# Estimates from a network trained on simulations for real and hypothetical materials

ML-r²SCAN+rVV10 with HSE06 band edges predicts that orthorhombic SrBi2Ta2O9(100) with a hcp Er(10-10) overlayer (remark: this method failed a lab check; 4f levels left out) has an n-type barrier height of 0.62 eV.
ML-r²SCAN+rVV10 with HSE06 band edges gives cubic CaTe(100) with a trigonal Ta2C(0001) overlayer (remark: this method failed a lab check) an n-type barrier height of 0.08 eV.
ML-r²SCAN+rVV10 with HSE06 band edges predicts that orthorhombic CuSbS2(001) with a monoclinic Ni3Sn4(001) overlayer (remark: this method failed a lab check) has an n-type barrier height of 0.60 eV.
ML-r²SCAN+rVV10 with HSE06 band edges gives half-Heusler VFeSb(110) with a β-MoTe2(001) overlayer (remark: this method failed a lab check) an n-type barrier height of 0.66 eV.
ML-r²SCAN+rVV10 with HSE06 band edges predicts that orthorhombic InGaN2(110) [wurtzite (10-10)] with a cubic ThN(110) overlayer (remark: this method failed a lab check) has an n-type barrier height of -0.26 eV.
ML-r²SCAN+rVV10 with HSE06 band edges predicts that Pm-3m ErMg(110) on I-42m Cu2CdSnTe4(101) (remark: this method failed a lab check; 4f levels left out) has an n-type barrier height of 0.07 eV.
ML-r²SCAN+rVV10 with HSE06 band edges gives γ-AgI(110) with a tetragonal Ti5Si4(001) overlayer (remark: this method failed a lab check) an n-type barrier height of 0.71 eV.
ML-r²SCAN+rVV10 with HSE06 band edges predicts that cubic ScF3(110) with a hexagonal PtSb(10-11) overlayer (remark: this method failed a lab check) has an n-type barrier height of 2.60 eV.